Approximate values from a learned model

At the ML-DD-r²SCANH with spin-orbit coupling level, BaSrCaNb6F20 in Imm2, no. 44 shows an estimated bandgap energy of 3.40 eV.

According to ML-hybrid DFT (HSE06), Si6H9Pb6IO in Cc has an estimated bandgap energy of 1.58 eV.

According to ML-evGW0, AgYO2 in P63/mmc has an estimated bandgap energy of 4.42 eV.

According to ML-hybrid DFT (HSE06), NaPO3 in Cmcm, no. 63 has an estimated bandgap energy of 6.86 eV.

At the ML-HSE06+D3 level, N10H17 in P-1, no. 2 shows an estimated bandgap energy of 3.70 eV.

According to ML-hybrid DFT (HSE06), GaV3O9 in C2/c has an estimated bandgap energy of 3.94 eV.

According to ML-hybrid DFT (HSE06), Ni2Sn2Sb5Te11S6 in P312, no. 149 has an estimated bandgap energy of 0.00 eV.

At the ML-hybrid DFT (HSE06) level, Rb2KAlCl6 in Fm-3m, no. 225 shows an estimated bandgap energy of 6.06 eV.

According to ML-hybrid DFT (HSE06), CsKSn2O3 in R-3m has an estimated bandgap energy of 1.60 eV.

At the ML-hybrid DFT (HSE06) level, ScAlNiB5 in Cc, no. 9 shows an estimated bandgap energy of 0.00 eV.

At the ML-hybrid DFT (HSE06) level, Ca3As2 in R-3c, no. 167 shows an estimated bandgap energy of 1.88 eV.

According to ML-hybrid DFT (HSE06), Ca5Si3O11 in P-1, no. 2 has an estimated bandgap energy of 6.19 eV.

According to ML-hybrid DFT (HSE06), Cs3Na2S4 in Pnma, no. 62 has an estimated bandgap energy of 2.27 eV.

At the ML-DD-r²SCANH with spin-orbit coupling level, K2Ag2TiS4 in C222, no. 21 shows an estimated bandgap energy of 3.10 eV.

At the ML-HSE06+D3 level, Sn2GeO6 in P-31m, no. 162 shows an estimated bandgap energy of 3.10 eV.

According to ML-hybrid DFT (HSE06), LiSr4SiSe4 in Pban, no. 50 has an estimated bandgap energy of 1.55 eV.

At the ML-hybrid DFT (HSE06) level, Ge4O7 in P21/c, no. 14 shows an estimated bandgap energy of 3.38 eV.

At the ML-hybrid DFT (HSE06) level, RaV2O6 in C2/m, no. 12 shows an estimated bandgap energy of 4.27 eV.

At the ML-hybrid DFT (HSE06) level, C18H8Ag2Ga4S4 in P-1 shows an estimated bandgap energy of 1.44 eV.

According to ML-hybrid DFT (HSE06), Zn3WO6 in C2/c has an estimated bandgap energy of 3.96 eV.

According to ML-hybrid DFT (HSE06), H36C24N6Cl4O9 in Cm, no. 8 has an estimated bandgap energy of 3.53 eV.

At the ML-G0W0 with spin-orbit coupling level, MgIn2Se4 in R-3m, no. 166 shows an estimated bandgap energy of 1.61 eV.

At the ML-hybrid DFT (HSE06) level, Pb2InNpSe6 in P21/c shows an estimated bandgap energy of 0.70 eV.

At the ML-HSE06+D3 level, BaGeSe2 in P1, no. 1 shows an estimated bandgap energy of 1.75 eV.

According to ML-hybrid DFT (HSE06), Ba2SnO4 in I4/mmm, no. 139 has an estimated bandgap energy of 4.39 eV.

According to ML-hybrid DFT (HSE06), K2Ca2OsO6 in C2/m, no. 12 has an estimated bandgap energy of 1.50 eV.

At the ML-hybrid DFT (HSE06) level, Ca3RuO6 in P21/c, no. 14 shows an estimated bandgap energy of 0.88 eV.

According to ML-hybrid DFT (HSE06), Mn6SbFO12 in R-3, no. 148 has an estimated bandgap energy of 0.62 eV.

At the ML-hybrid DFT (HSE06) level, Ag7SeBr5F4 in P1, no. 1 shows an estimated bandgap energy of 0.80 eV.

According to ML-hybrid DFT (HSE06), In4Sn3O12 in P-1 has an estimated bandgap energy of 2.67 eV.

At the ML-hybrid DFT (HSE06) level, BaCdBiF in P4/nmm, no. 129 shows an estimated bandgap energy of 0.67 eV.

According to ML-DD-r²SCANH with spin-orbit coupling, LiHf2GaN4 in I-4, no. 82 has an estimated bandgap energy of 4.10 eV.